Estimates, from a fitted model

Each compound, then its ML-estimated unit-cell parameter c [Å]
hexagonal CaPdSn (P$\bar{6}$2m): 4.173
Si2SrMn2 (I4/mmm): 10.51
tetragonal Sr$_{2}$CuReO$_{6}$ (I4/m): 9.56
tetragonal Gd$_{4}$Si$_{2}$Se$_{3}$O$_{7}$ (I4$_{1}$/amd): 9.86
trigonal CoSnTeO$_{6}$ (P321): 7.08
rhombohedral NbSb$_{4}$ (R$\bar{3}$m): 10.56
tetragonal Ag$_{1.97}$Cu$_{0.03}$Zn$_{0.88}$Fe$_{0.12}$SnS$_{4}$ (I$\bar{4}$): 11.58
Zr(FeSn)6 (P6/mmm): 8.63
rhombohedral K$_{4}$Yb$_{21}$S$_{25}$ (R$\bar{3}$c): 12.78
tetragonal Ti$_{0.3}$Zr$_{0.7}$Ni$_{1.52}$Al$_{5}$ (I4/mmm): 14.87
Ca2CoCu2S2O2 (I4/mmm): 17.66
hexagonal ScCoGa$_{0.7}$Au$_{0.3}$ (P6$_{3}$/mmc): 5.81
hexagonal Y$_{3}$RuSe$_{7}$ (P6$_{3}$/mmc): 7.05
SrNaCoF6 (P-31c): 8.63
rhombohedral BiAuS$_{2}$ (R$\bar{3}$m): 19.38
K3ReO5 (P31): 10.06
hexagonal Na$_{0.6}$Mn$_{0.05}$Co$_{0.95}$O$_{2}$ (P6$_{3}$/mmc): 12.14
tetragonal Cu$_{2}$NiGeSe$_{4}$ (I$\bar{4}$2m): 10.98
hexagonal Mn$_{2}$Si (P6$_{3}$/mmc): 4.298
rhombohedral HfPbN$_{2}$ (R$\bar{3}$m): 17.34
hexagonal SmIr$_{4}$Ga (P6/mmm): 5.36
tetragonal NaMgCoF$_{6}$ (P4$_{2}$/mnm): 8.71
hexagonal Ti$_{0.9}$Nb$_{0.9}$Hf$_{0.2}$Fe$_{0.2}$Al$_{0.8}$C (P6$_{3}$/mmc): 15.89
Rb4Ag6S5 (P-62c): 6.89
YAu4Cd2 (I4/mmm): 6.62
tetragonal Ba$_{0.75}$Eu$_{0.25}$ZrO$_{3}$ (I4/mcm): 10.32
Ca3Hf3CuF20 (P63/m): 9.99
trigonal ErAuZnP$_{2}$ (P$\bar{3}$m1): 7.14
Sr4KTa3O12 (P63mc): 14.79
Se2Co7B3 (P6/mmm): 6.71
tetragonal AsNdOOs (P4/nmm): 7.91
Y2GeF2 (R-3m): 15.47